# Approximate values from a learned model (not first-principles results)

We ran ML-r²SCAN with HSE06's shift on amorphous silicon lanthanum oxynitride (La/(Si+La) = 0.29, N/(N+O) = 0.47) (remark: a learned potential made the glass; this method failed a lab check) and found that its predicted Tauc gap is 4.54 eV. We ran ML-r²SCAN with HSE06's shift on amorphous Ti72Fe28 oxide (remark: a learned potential made the glass; this method failed a lab check) and found that its predicted Tauc gap is 3.90 eV. We ran ML-r²SCAN with HSE06's shift on a-Ti0.29Si0.07Se0.64 (remark: a learned potential made the glass; this method failed a lab check) and found that its predicted Tauc gap is 1.71 eV. When amorphous Bi60La40 oxide is calculated with ML-r²SCAN with HSE06's shift (remark: a learned potential made the glass; this method failed a lab check), the predicted Tauc gap is 3.17 eV. We ran ML-r²SCAN with HSE06's shift on a-Ge0.36As0.64 (remark: a learned potential made the glass; this method failed a lab check) and found that its predicted Tauc gap is 0.66 eV. We ran ML-r²SCAN with HSE06's shift on amorphous Si50Ca50 oxide (remark: a learned potential made the glass; this method failed a lab check) and found that its predicted Tauc gap is 6.29 eV. We ran ML-r²SCAN with HSE06's shift on a-Hf0.79Zn0.21O1.79 (remark: a learned potential made the glass; this method failed a lab check) and found that its predicted Tauc gap is 5.21 eV. We ran ML-r²SCAN with HSE06's shift on a-Al0.58Ca0.23Te0.19O1.48 (remark: a learned potential made the glass; this method failed a lab check) and found that its predicted Tauc gap is 4.39 eV. When amorphous Co45Ta34Ti21 oxide is calculated with ML-r²SCAN with HSE06's shift (remark: a learned potential made the glass; this method failed a lab check), the predicted Tauc gap is 4.18 eV. When Hf0.66Nb0.27P0.07 metallic glass is calculated with ML-r²SCAN with HSE06's shift (remark: a learned potential made the glass; this method failed a lab check), the predicted Tauc gap is 2.71 eV. When amorphous La47Ta40Zr13 oxynitride with 24% N is calculated with ML-r²SCAN with HSE06's shift (remark: a learned potential made the glass; this method failed a lab check), the predicted Tauc gap is 3.76 eV. We ran ML-r²SCAN with HSE06's shift on a-As0.05Te0.42Se0.53 (remark: a learned potential made the glass; this method failed a lab check) and found that its predicted Tauc gap is 0.77 eV.